Surrogate-model predictions

Pd2Ge(10-10) [P-62m] on Rb2TeCl6(110) [Fm-3m] by surrogate r2SCAN+rVV10 (remark: this method failed a lab check: work of separation) → interface separation energy 0.45 J m-2
Fe(110) [Im-3m] on Sr2SnS4(100) [Ama2] by surrogate r2SCAN+rVV10 (remark: this method failed a lab check: work of separation) → interface separation energy 1.45 J m-2
VIr3(110) [Pm-3m] on Co(10-10) [P63/mmc] by surrogate r2SCAN+rVV10 → interface separation energy 4.29 J m-2
CuAlO2(10-10) [P63/mmc] on BaMoO4(001) [I41/a] by surrogate r2SCAN+rVV10 → interface separation energy 0.65 J m-2
Ta3N5(001) [Cmcm] on PbTi3O7(100) [P21/m] by surrogate r2SCAN+rVV10 → interface separation energy 1.59 J m-2
CuAu(101) on IrO2(110) by surrogate r2SCAN+rVV10 (remark: this method has passed no lab check, and failed one on pairs that react) → work of interfacial separation per unit area 1.93 J m-2
Zr3Te(110) [I-4] on NdGaO3(001) [Pnma] by surrogate r2SCAN+rVV10 (remark: this method failed a lab check: work of separation) → interface separation energy 3.09 J m-2
Sr2PdO3(001) [Immm] on HgF2(110) [Fm-3m] by surrogate r2SCAN+rVV10 → interface separation energy 1.56 J m-2
R-3 YI3(0001) on P21/m PbTi3O7(001) by surrogate r2SCAN+rVV10 → interface separation energy 0.27 J m-2
Zr(0001) [P63/mmc] on BaZrO3(110) [Pm-3m] by surrogate r2SCAN+rVV10 (remark: this method failed a lab check: work of separation) → interface separation energy 2.05 J m-2
HgIn(11-20) [R-3m] on NbFeSb(100) [F-43m] by surrogate r2SCAN+rVV10 (remark: this method failed a lab check: work of separation) → interface separation energy 1.85 J m-2
AlAs(110) [F-43m] on MoO3(100) [Pnma] by surrogate r2SCAN+rVV10 → interface separation energy 0.94 J m-2
Sn(100) [I41/amd] on TiRe(111) [Pm-3m] by surrogate r2SCAN+rVV10 → interface separation energy 3.58 J m-2
Pnma MoGe2(001) on I4/mmm TiH2(101) by surrogate r2SCAN+rVV10 → interface separation energy 2.46 J m-2
NaLuS2(0001) [R-3m] on La2O3(01-11) [P-3m1] by surrogate r2SCAN+rVV10 → interface separation energy 0.58 J m-2
P63/mmc V2AlC(0001) on Pnma TlAgTe(101) by surrogate r2SCAN+rVV10 (remark: this method failed a lab check: work of separation) → interface separation energy 2.37 J m-2
ZrNi3(0001) [P63/mmc] on AuSn(0001) [P63/mmc] by surrogate r2SCAN+rVV10 → interface separation energy 2.85 J m-2
TaMoN(001) [P4/nmm] on BAs(100) [F-43m] by surrogate r2SCAN+rVV10 (remark: this method failed a lab check: work of separation) → interface separation energy 1.56 J m-2
Li(110) [Im-3m] on MgB2(10-10) [P6/mmm] by surrogate r2SCAN+rVV10 → interface separation energy 2.88 J m-2
TaN(10-11) [P-6m2] on SrZn2As2(0001) [P-3m1] by surrogate r2SCAN+rVV10 (remark: this method failed a lab check: work of separation) → interface separation energy 2.36 J m-2
Zr5Ge3(10-10) [P63/mcm] on LaSn3(110) [Pm-3m] by surrogate r2SCAN+rVV10 → interface separation energy 2.56 J m-2
Al(111) [Fm-3m] on NbSi2(10-10) [P6222] by surrogate r2SCAN+rVV10 → interface separation energy 2.7 J m-2
NbFeSb(110) [F-43m] on GaSb(110) [F-43m] by surrogate r2SCAN+rVV10 → interface separation energy 2.41 J m-2
Ca3V2O8(100) [C2/m] on CaGeN2(100) [I-42d] by surrogate r2SCAN+rVV10 → interface separation energy 1.94 J m-2
ZrB12(111) [Fm-3m] on LiO(0001) [P63/mmc] by surrogate r2SCAN+rVV10 (remark: this method failed a lab check: work of separation) → interface separation energy 1.05 J m-2
ScAl3(100) [Pm-3m] on Ti2N(210) [P42/mnm] by surrogate r2SCAN+rVV10 → interface separation energy 3.42 J m-2
Y5Ge3(10-10) [P63/mcm] on PtSn(10-11) [P63/mmc] by surrogate r2SCAN+rVV10 → interface separation energy 3.2 J m-2
Pbcn W2C(010) on Pm-3m TmAu(110) by surrogate r2SCAN+rVV10 → interface separation energy 3.8 J m-2
RuB2(100) [Pmmn] on Ni3N(10-11) [P6322] by surrogate r2SCAN+rVV10 → interface separation energy 4.53 J m-2
Rh2S3(100) [Pbcn] on Ar(111) [Fm-3m] by surrogate r2SCAN+rVV10 → interface separation energy 0.16 J m-2
Cu3VSe4(110) [P-43m] on Li2S(110) [Fm-3m] by surrogate r2SCAN+rVV10 → interface separation energy 0.75 J m-2
Im-3m Ir3Ge7(100) on Im-3m Ta(100) by surrogate r2SCAN+rVV10 → interface separation energy 3.9 J m-2